C2/m NbSb2(20-1) on I4/mmm SnF4(001)
functional: ML-r²SCAN+rVV10
remark: this method failed a lab check
work of separation: 0.5 J/m2

Ag4HgSe3 (silver mercury selenide) [#115]
functional: ML-HSEsol
estimated band gap: 0.1 eV

TiPt3 on a BeTe (110) substrate
functional: ML-r²SCAN with HSE06 band edges
remark: this method failed a lab check
Schottky barrier Φn: 1.8 eV

Ta44WB90 [C2/m], (40-1) surface
functional: ML-DFT (r2SCAN)
surface energy σ: 2.3 J/m2

Hf-Ru-In compound Hf4Ru5In [#123], (101) surface
functional: ML-DFT (r2SCAN)
work function φ: 4.0 eV

MgMoTeO6 [P21212], Cl on O's site, in the growth that favours it most
functional: ML-r²SCAN+rVV10 with HSE06 band edges
remark: further charges may be stable
defect formation energy E^f for a mid-gap Fermi level: 1.2 eV

Ca2InNbO6 [P21/c]
functional: ML-DFT (r2SCAN)
hole effective mass: 4 m_e

CaY10Zn3Ag2 [C2/m]
functional: ML-DFT (r2SCAN)
bulk modulus B: 48 GPa